Formula  Space group  Case  Method  Remark  Formation energy with Fermi level in mid gap [eV]
Pr4Hf3O12  P1  interstitial O, in the growth that favours it most  ML-r2SCAN with HSE06 band edges  further charges may be stable  -0.34